# Machine-learning estimates for known or invented materials

Calculations on the interface of LaScO3 with Ba0.5Sr0.5TiO3, pseudomorphic on BaZrO3(001) with an ML model of a dielectric-dependent hybrid + spin-orbit coupling (remark: this method failed a lab check) yield an electron barrier from the first layer into the second of -2.54 eV.

With ML-r2SCAN+rVV10, we obtain for MgO(100) on top of NaRhO2(10-14) (remark: this method failed a lab check) a work of separation of 1.99 J/m².

Calculations on Te_i migration in CdInPTe (space group R3m, rhombohedral) (path: the easiest) with ML-HSE06 on a learned potential's paths yield a migration barrier of 0.43 eV.

With an ML model of a learned potential, we obtain for a-La0.51Ta0.49O1.99 a density of 6.09 g/cm³.

Calculations on a film of HfH2 on GaSb(100) with ML-r2SCAN with HSE06 band edges (remark: this method failed a lab check) yield an electron barrier of 0.28 eV.

With ML-r2SCAN+U, we obtain for the (111) surface plane of K2Zn(SO4)2 (space group P21/c, monoclinic) a surface energy of 0.32 J/m².

Calculations on Al incorporated on the Zr sublattice in MgZrN2 (space group I41/amd, tetragonal) with ML-r2SCAN with HSE06 band edges (remark: further charges may be stable) yield a transition level above valence band (0/-1) of 0.02 eV.

With ML-r2SCAN, we obtain for the (112) surface plane of Sr2MgAl7 (space group P-4m2, tetragonal) a work function of 3.79 eV.

Calculations on HfO (space group C2, monoclinic) with ML-r2SCAN yield a plasma frequency of 1.11 eV.

With an ML model of a dielectric-dependent hybrid + spin-orbit coupling, we obtain for the interface of β-(Al0.625Ga0.375)2O3 with β-Al1.5In0.25Ga0.25O3, pseudomorphic on β-Al1.25Ga0.75O3(001) (remark: this method failed a lab check) an electron barrier from the first layer into the second of -0.34 eV.

With ML-r2SCAN, we obtain for Ni2Pd3Cu (space group P-3m1, trigonal) a bulk modulus of 181 GPa.

With ML-r2SCAN, we obtain for Na3TeF (space group Pm-3m, cubic) a mean electron mass of 0.270 electron masses.

With ML-HSE06 + spin-orbit coupling, we obtain for Si0.28125Ge0.71875/Si0.125Ge0.875 on GaAs(001) (remark: this method failed a lab check) an electron barrier from the first layer into the second of 0.09 eV.

With ML-r2SCAN+rVV10, we obtain for Li9H9C16O6 (space group C2/c, monoclinic) a hole mass of 2.78 m_e.

Calculations on NbSe2/1L ZrSe3 with ML-r2SCAN+rVV10 yield a unrelaxed work of separation of 0.30 J/m².

Calculations on a neutral O vacancy in Sr2VO3 (space group P-3m1) (O-rich) with ML-r2SCAN+U yield a defect formation energy of 6.60 eV.

With ML-HSE06, we obtain for Tl5Ag3(P2S6)2 (space group P-1, triclinic) an estimated band gap of 2.77 eV.

Calculations on La3CuZn2 (space group P4/mmm, tetragonal) with ML-r2SCAN yield a plasma frequency of 4.08 eV.

Calculations on La2AgIn7 (space group P4mm, tetragonal) with ML-r2SCAN yield an estimated band gap of 0.00 eV.

With ML-r2SCAN, we obtain for the Cd_Zr + Zr_Cd antisite pair in CdZr2F10 (space group C2/c, monoclinic) (charge: 0) an energy to exchange two nearby atoms of 1.24 eV.

Calculations on Ca2Ni2Ga (space group R-3m) with ML-r2SCAN+rVV10 yield a bulk modulus of 42.9 GPa.

Calculations on the (100) surface plane of Ba2WO5 (space group Pnma, orthorhombic) with ML-r2SCAN yield an ionization potential of 5.03 eV.

With ML-r2SCAN, we obtain for the (310) surface plane of Li2NiSi (space group I4/mcm, tetragonal) a work function of 3.20 eV.

Calculations on ruthenium dissolved at low concentration in Zr (space group P63/mmc, hexagonal) with ML-r2SCAN yield a heat of solution from its element of 0.43 eV.

Calculations on Ag3In2AlO6 (space group C2/m, monoclinic) with ML-r2SCAN yield a static permittivity of 9.3.

With ML-r2SCANh, we obtain for RaSr3Hf4O12 (space group P21/c, monoclinic) an electronic permittivity of 3.98.

Calculations on LaSeF(10-10) on a MgSe2(100) substrate with ML-r2SCAN+rVV10 with HSE06 band edges yield a valence offset (film less substrate) of -0.18 eV.

Calculations on CaLaYIr2 (space group I-4m2, tetragonal) with ML-r2SCAN yield an estimated band gap of 0.00 eV.

With ML-r2SCAN+rVV10 with HSE06 band edges, we obtain for CuBS2(103) covered by IrO2(110) (remark: this method failed a lab check) an electron barrier of 1.89 eV.

With ML-HSE06 + spin-orbit coupling, we obtain for the interface of SiGe (Ge fraction 0.9375) with SiGe (Ge fraction 0.78125), pseudomorphic on Si0.75Ge0.25(001) (remark: this method failed a lab check) an electron barrier from the first layer into the second of -0.07 eV.

Calculations on CaYMo2S8 (space group P1, triclinic) with ML-r2SCAN+U (remark: without LO-TO splitting) yield a top optical phonon of 487 cm⁻¹.

With ML-r2SCAN+rVV10 with HSE06 band edges, we obtain for YOF(01-12) on a SnO(001) substrate a valence offset (film less substrate) of -3.49 eV.